Machine-learning estimates, not calculations

[ML-predicted r2SCAN+rVV10] Fddd TiSi2(111) on Pnnm CuSe2(010): W_sep = 1.73 J m-2
[ML-predicted r2SCAN+rVV10] Pt2Si(112) covered by Fe3Al(110): W_sep = 4.22 J m-2
[ML-predicted r2SCAN+rVV10] P63/mmc VP(10-10) on Pnma PbCl2(100) (remark: this method failed a lab check: work of separation): W_sep = 0.77 J m-2
[ML-predicted r2SCAN+rVV10] AgAuF4(110) covered by Pd(100) (remark: this method failed a lab check: work of separation): W_sep = 1.15 J m-2
[ML-predicted r2SCAN+rVV10] Pbam Ca2SnO4(101) on F-43m YNiBi(100): W_sep = 1.21 J m-2
[ML-predicted r2SCAN+rVV10] Sr2Ru3O10(10-1) covered by Fe(100): W_sep = 3.95 J m-2
[ML-predicted r2SCAN+rVV10] trigonal Pr2O3(0001) covered by CaS(100): W_sep = 0.74 J m-2
[ML-predicted r2SCAN+rVV10] Co2FeAl(100) covered by CuSe2(101): W_sep = 3.21 J m-2
[ML-predicted r2SCAN+rVV10] TiIr3(100) covered by YH2(110): W_sep = 2.86 J m-2
[ML-predicted r2SCAN+rVV10] Cr(100) covered by ScTe(10-11): W_sep = 2.03 J m-2
[ML-predicted r2SCAN+rVV10] LuIr2(100) covered by Nb5Si3(100): W_sep = 4.72 J m-2
[ML-predicted r2SCAN+rVV10] KLaO2(10-14) covered by Pt(110) (remark: this method failed a lab check: work of separation): W_sep = 1.52 J m-2
[ML-predicted r2SCAN+rVV10] Fe2O3(0001) covered by BaAg5(0001) (remark: this method failed a lab check: work of separation): W_sep = 2.06 J m-2
[ML-predicted r2SCAN+rVV10] LaH2(110) covered by CoB(210): W_sep = 2.04 J m-2
[ML-predicted r2SCAN+rVV10] Mg2SiO4(101) covered by V3B2(100) (remark: this method failed a lab check: work of separation): W_sep = 2.83 J m-2
[ML-predicted r2SCAN+rVV10] BaZnF4(010) covered by δ-NbN(100) (remark: this method failed a lab check: work of separation): W_sep = 0.67 J m-2
[ML-predicted r2SCAN+rVV10] YNi2(100) covered by FeRh(111): W_sep = 3.84 J m-2
[ML-predicted r2SCAN+rVV10] Ba(110)/SrO-terminated SrTiO3(001) (remark: this method failed a lab check: a work of adhesion's change between two substrates): W_sep = 0.63 J m-2
[ML-predicted r2SCAN+rVV10] I41/amd YSi2(001) on P4/mmm MnPt(101): W_sep = 2.96 J m-2
[ML-predicted r2SCAN+rVV10] Pd(001)/YAlO3(001) (remark: this method failed a lab check: a work of adhesion's change between two substrates): W_sep = 1.5 J m-2
[ML-predicted r2SCAN+rVV10] SnO2(110) covered by FeCo(110) (remark: this method failed a lab check: work of separation): W_sep = 1.9 J m-2
[ML-predicted r2SCAN+rVV10] TiN(001)/4H-structured SiC(11−20) (remark: this method failed its lab check): W_sep = 2.15 J m-2
[ML-predicted r2SCAN+rVV10] Ti(0001) covered by Ag3Sn(001): W_sep = 2.95 J m-2
[ML-predicted r2SCAN+rVV10] Fd-3m TiW(100) [bcc (100)] on Fd-3m LaRh2(111): W_sep = 3.43 J m-2